According to ML-r2SCAN+rVV10 with HSE06 band edges, the Ag2F (10-10) (P-3m1)/Li2Te (111) (Fm-3m) contact, fit 4 (remark: this method failed a lab check) has an Ec − EF at the interface of 2.2 eV.
At the ML-r²SCAN level, Cu6Mn4Ta5Zr2Ge3 (space group R3m) shows a bulk modulus B0 of 176 GPa.
According to ML-r2SCAN with HSE06 band edges, a substitutional yttrium impurity at the arsenic site in titanium iridium bismuth arsenide (Ti2Ir2BiAs) (space group Pm) (in the growth environment that most promotes this defect) (remark: further charges may be stable) has a defect formation enthalpy with the Fermi energy at midgap of 2.1 eV.
According to ML-r²SCAN, Na23KS8F8 (space group P1) has a bulk modulus B0 of 33 GPa.
At the ML-r²SCAN level, Si and Ge on each other's sites in Zr4SiGe5 (space group C2/m) (charge: 0) shows a formation energy of a pair of neighbouring anti-site defects of -0.1 eV.
According to ML-r2SCAN with HSE06 band edges, Se on Cd's site in Mg12Zn3CdSe16 (space group C2) (in the growth that favours it most) (remark: further charges may be stable) has a defect formation enthalpy with the Fermi energy at midgap of 1.6 eV.
At the ML-r2SCAN+rVV10 level, Ag2RbPS4 (space group I-42m) shows a hole effective mass mh* of 0.7 m_0.
According to ML-r²SCAN, Os on top of Cd2SeTe (001) has an interfacial energy per unit area (γ_int) of 2.0 J m⁻².
At the ML-r²SCAN level, the (310) surface of CaMg4 intermetallic (space group I4/m) shows a surface formation energy of 0.7 J m⁻².
At the ML-r2SCAN+rVV10 with HSE06 band edges level, the Mg2Sn (111) (Fm-3m)/ZnAl2Te4 (001) (I-4) heterojunction, fit 2 shows a ΔEv (Mg2Sn relative to ZnAl2Te4) of 1.3 eV.
According to ML-r²SCAN, Bi2O5S (space group C2/c) has a clamped-ion dielectric permittivity ε(∞) of 4.8.
At the ML-DD-RSH-CAM level, a substitutional chromium impurity at the bismuth site in yttrium bismuth selenide (YBiSe3) (space group P21/m) (remark: further charges may be stable) shows a (0/-) acceptor level above the valence band of 0.9 eV.
According to ML-r2SCAN+rVV10 with HSE06 band edges, the SnF3 (100) (Fm-3m)/ZnTe (111)B (F-43m) heterojunction, fit 2 has a ΔEv (SnF3 relative to ZnTe) of -2.7 eV.
At the ML-r2SCAN+rVV10 level, the NiSi2 (110)–WSe2 monolayer interface shows an unrelaxed separation energy per unit area of 0.4 J m⁻².
At the ML-r2SCAN+rVV10 level, the Rh (111)–SnSe2 monolayer interface shows an unrelaxed separation energy per unit area of 3.3 J m⁻².
At the ML-r2SCAN+rVV10 level, Li2CdSiSe3S (space group Cm) shows a bulk modulus B0 of 40 GPa.
At the ML-r2SCAN+rVV10 level, the TaSi2 (10−11) (C40 type)/Ca (111) interface (remark: this method failed a lab check) shows a reversible work per unit area to separate the interface into two free surfaces of 2.2 J m⁻².
According to ML-r²SCAN, a-BGaSiON (20.7 at.% B, 10 at.% Ga, 9.2 at.% Si, 51.7 at.% O and 8.4 at.% N) (remark: a learned potential made the glass) has a static relative permittivity of 5.4.
According to ML-r2SCAN+rVV10, BaCaP2S6 (space group P21/c) (remark: without LO-TO splitting) has a highest Γ-point phonon frequency of 614 1/cm.
According to ML-r²SCAN, the Li2WO6Te (001) surface (space group P21/c) has a surface formation energy of 0.3 J m⁻².
At the ML-HSE06 level, bismuth sulfide (Bi3S8) (space group Fm-3m) shows a predicted electronic band gap of 0.0 eV.
According to ML-r2SCAN with HSE06 band edges, the zirconium self-interstitial in zirconium tungsten oxide (ZrW2O8) (space group C2/c) (remark: further charges may be stable) has a (+/0) donor level above the valence band of 4.1 eV.
At the ML-r²SCAN level, the (010) surface of zinc vanadium nitride (Zn2VN3) (space group C2/c) shows an ionisation energy of 4.8 eV.
According to ML-HSE06, on the structure from r2SCAN, titanium tin oxide (Ti2SnO6) (space group P-31m) has an ion-clamped dielectric constant from the HSE06 hybrid functional of 5.2.